Machine-learning estimates, not calculations

With surrogate r2SCAN+rVV10, we obtain for Im-3m Li(110) on P63/mmc Ru(10-11) a work of separation of 2.72 J/m^2.
Calculations on Co2FeAl(100)/SnSe2(0001) with surrogate r2SCAN+rVV10 (remark: this method failed a lab check: work of separation) yield a work of separation of 2.76 J/m^2.
Calculations on Ca(001) on top of C(111) (diamond structure) with surrogate r2SCAN+rVV10 (remark: this method failed its lab check) yield a work of separation of 1.53 J/m^2.
Calculations on NbB2(11-20)/Cr2O3(01-12) with surrogate r2SCAN+rVV10 (remark: this method failed a lab check: work of separation) yield a work of separation of 2.01 J/m^2.
Calculations on Mg(0001)/PbS(111) with surrogate r2SCAN+rVV10 (remark: this method failed a lab check: work of separation) yield a work of separation of 0.36 J/m^2.
With surrogate r2SCAN+rVV10, we obtain for Bi(0001) on top of TiB(101) (FeB type) (remark: this method has passed no lab check, and failed one on pairs that react) a work of separation of 1.54 J/m^2.
With surrogate r2SCAN+rVV10, we obtain for SrRuO3(100)/LaRh2(110) a work of separation of 3.52 J/m^2.
Calculations on Pm-3m NbIr3(110) on Pnma CaZrO3(100) with surrogate r2SCAN+rVV10 (remark: this method failed a lab check: work of separation) yield a work of separation of 2.66 J/m^2.
With surrogate r2SCAN+rVV10, we obtain for MoN(10-10)/Cu2CdSnS4(001) (remark: this method failed a lab check: work of separation) a work of separation of 1.32 J/m^2.
Calculations on MnPt(001)/TlErS2(0001) with surrogate r2SCAN+rVV10 (remark: this method failed a lab check: work of separation) yield a work of separation of 0.94 J/m^2.
Calculations on Pnma CaTiO3(010) on P4/nmm LaCuOSe(102) with surrogate r2SCAN+rVV10 yield a work of separation of 1.16 J/m^2.
With surrogate r2SCAN+rVV10, we obtain for FeAl3Si2(100)/BaHCl(001) (remark: this method failed a lab check: work of separation) a work of separation of 0.33 J/m^2.
Calculations on Nb2GaC(0001)/ZrTe2(0001) with surrogate r2SCAN+rVV10 yield a work of separation of 1.98 J/m^2.
With surrogate r2SCAN+rVV10, we obtain for ScPd3(110)/RuB2(110) a work of separation of 3.85 J/m^2.
Calculations on K(110) on top of MoO2(010) (tugarinovite type) with surrogate r2SCAN+rVV10 (remark: this method has passed no lab check, and failed one on pairs that react) yield a work of separation of 1.4 J/m^2.
Calculations on P4/mmm PdHg(110) on P-3m1 SnS2(0001) with surrogate r2SCAN+rVV10 (remark: this method failed a lab check: work of separation) yield a work of separation of 0.56 J/m^2.